{"formula": "platinum monoxide", "sg": "Fm3̄m", "case": "neutral O vacancy defect, O-rich", "xc": "ML-r2SCAN", "formation energy E_f [eV]": 1.99}
{"formula": "Mn₃Fe₃Co₂Ni₄", "sg": "Pmm2", "xc": "ML-r2SCAN", "estimated band-gap energy [eV]": 0.00}
{"formula": "CaZr₀.₇₅Sn₀.₂₅O₃/Sr₀.₅Pb₀.₅Hf₀.₅Ti₀.₅O₃ heterojunction (substrate: Ba₀.₅Pb₀.₅Hf₀.₅Ti₀.₅O₃(001))", "xc": "an ML model of a dielectric-dependent hybrid with spin–orbit coupling", "remark": "this method failed a lab check", "VBM of CaZr₀.₇₅Sn₀.₂₅O₃ relative to Sr₀.₅Pb₀.₅Hf₀.₅Ti₀.₅O₃ [eV]": -1.40}
{"formula": "Er4Ni2BiGe4", "sg": "C2/m", "xc": "ML-r2SCAN", "intrinsic resistivity at 300 K [micro-ohm cm]": 55}
{"formula": "ZnCdSe (Zn fraction 0.6875)/Si heterojunction (substrate: In₀.₇₅Al₀.₂₅P(001))", "xc": "ML-HSE06 with spin–orbit coupling", "remark": "this method failed a lab check", "VBM of Zn₀.₆₈₇₅Cd₀.₃₁₂₅Se relative to Si [eV]": -0.77}
{"formula": "a-Si-La-O-N (cation ratio Si:La = 88:12, N/(N+O) = 0.4)", "xc": "ML-r2SCAN", "remark": "a learned potential made the glass", "formation energy [eV/atom]": -2.19}
{"formula": "orthorhombic AlInN₂(010) [wurtzite (10-10)]/cubic PbS(100)", "xc": "ML-r2SCAN+rVV10 with HSE06 band edges", "VBM of AlInN₂ relative to PbS [eV]": -1.52}
{"formula": "CuNO₄F₃", "sg": "C2/m", "xc": "ML-r2SCAN+rVV10", "hole eff. mass [m₀]": 11.0}
{"formula": "DyPaSb", "sg": "I4/mmm", "xc": "ML-r2SCAN+rVV10", "bulk modulus B0 [GPa]": 83}
{"formula": "K2Mg3Te4", "sg": "C222", "xc": "ML-r2SCAN+rVV10", "low-frequency dielectric constant": 9.3}
{"formula": "CuZn₂AlS₄", "sg": "I4̄2m", "case": "N at the S position", "xc": "ML-DD-RSH-CAM", "remark": "further charges may be stable", "transition level ε(0/-) measured from the VBM [eV]": 1.87}
{"formula": "AcZn₄", "sg": "Fd3̄m", "xc": "ML-r2SCAN", "shear modulus [GPa]": 31.8}
{"formula": "TiGe₂ contact on AlN(0001̄)", "xc": "ML-r2SCAN", "interface energy per unit area [J/m^2]": 2.03}
{"formula": "NaTaO₃/KNbO₃ heterojunction (substrate: SrTi₀.₇₅Ge₀.₂₅O₃(001))", "xc": "an ML model of a dielectric-dependent hybrid with spin–orbit coupling", "remark": "this method failed a lab check", "CBM of KNbO₃ relative to NaTaO₃ [eV]": -1.16}
{"formula": "Ca₁₂Np₆U₂Tl₄Pt₃Au₉", "sg": "C2", "xc": "ML-r2SCAN", "estimated band-gap energy [eV]": 0.00}
{"formula": "amorphous Si41Y32B27 oxide", "xc": "ML-r2SCAN with HSE06's shift", "remark": "a learned potential made the glass; this method failed a lab check", "estimated Tauc optical gap [eV]": 6.56}